However they are worded, all statements below give machine-learned estimates of the named method's results, not calculations or measurements. Some random noise has been added.

If you need the interface segregation energy for Sn substituting for Si in the interfacial region of WGe₂ (MoSi2 type)/Si (111) (remark: an idealized interface), ML-estimated r²SCAN gives about -0.4 eV.
Based on ML-estimated r²SCAN, the segregation energy (best interface site versus semiconductor bulk, negative values favour pile-up) for a substitutional Sn atom at the interface that Si (100) forms with Ti₂AlN (MAX phase) (remark: an idealized interface) is estimated at -0.7 eV.
The ML-estimated r²SCAN number for the segregation energy (final minus initial energy as the dopant leaves the semiconductor interior for the best interface site) of one Al atom in an interstitial position at the interface between CaGe and Ge (110) (remark: an idealized interface) is -1.3 eV.
According to ML-estimated r²SCAN, the interface segregation energy (referenced to the dopant inside the semiconductor, negative if the best interface site attracts it) for substitutional B at the ZrVSi/Si (110) interface (remark: an idealized interface) equals about -1.1 eV.
Property: interface segregation energy (referenced to the dopant inside the semiconductor, negative if the best interface site attracts it); system: the CaGe/Si (110) interface with Hf at an interstitial site (remark: an idealized interface); ML-estimated r²SCAN value: -1.8 eV.
The segregation energy (best interface site versus semiconductor bulk, negative values favour pile-up) obtained with ML-estimated r²SCAN for a single Si atom replacing Ge sitting between the amorphous Al₀.₈Y₀.₂O₁.₅ film and the Ge (100) surface (remark: an idealized interface; a learned potential made the glass) is about -1.81 eV.
If ML-estimated r²SCAN is used for the Sb-on-Si substitution at the interface that Si (100) forms with RhGe (remark: an idealized interface), the resulting best-site segregation energy (interface minus semiconductor interior) is about -0.94 eV.
Evaluating the best-site segregation energy (interface minus semiconductor interior) for NiSi₂ on Ge (110) with an interstitial Al atom at the interface (remark: an idealized interface) with ML-estimated r²SCAN gives -2.0 eV.
For reference, the ML-estimated r²SCAN bulk-to-interface transfer energy (dopant energy at the best interface site minus that in the semiconductor) for substitutional Be on the Si site at an interface site in the Cr₃Si/Si (100) stack (remark: an idealized interface) is -2.43 eV.
Property: dopant segregation energy (best interface site relative to the semiconductor interior, negative if the interface is preferred); system: an interstitial Cr atom sitting between the Er film and the Si (110) surface (remark: an idealized interface); ML-estimated r²SCAN value: -1.88 eV.
Within ML-estimated r²SCAN, the segregation energy (negative when the best interface site is more stable than a site inside the semiconductor) for S substituting for Ge placed at the Tl-on-Ge (110) interface (remark: an idealized interface) comes to -2.4 eV.
For one Te atom in place of a host Si atom at the interface that Si (111) forms with TaRu (relaxed from COD 1523017) (remark: an idealized interface), the ML-estimated r²SCAN bulk-to-interface transfer energy (dopant energy at the best interface site minus that in the semiconductor) is -2.1 eV.
The interfacial dopant segregation energy that ML-estimated r²SCAN assigns to the YGa/Si (111) heterointerface hosting O at an interstitial site (remark: an idealized interface) is about -1.8 eV.
For a system consisting of the PdGa/Si (111) interface with Be occupying one Si site (remark: an idealized interface), the ML-estimated r²SCAN interface segregation energy (lowest-energy interface site minus semiconductor bulk site) is -1.46 eV.
Within the ML-estimated r²SCAN approximation, the dopant segregation energy (positive if the dopant prefers the semiconductor interior to every interface site) for the Mg/Si (111) heterointerface hosting one Zr atom in an interstitial position (remark: an idealized interface) takes the value -0.96 eV.
Evaluating the interface segregation energy (referenced to the dopant inside the semiconductor, negative if the best interface site attracts it) for a single Pd interstitial in the interfacial region of Re/SiGe (100) (remark: an idealized interface) with ML-estimated r²SCAN gives about -1.80 eV.
With the ML-estimated r²SCAN functional, the segregation energy per dopant atom for one Se atom in place of a host Si atom at the WC (WC type)/Si (111) interface (remark: an idealized interface) works out to -2.40 eV.
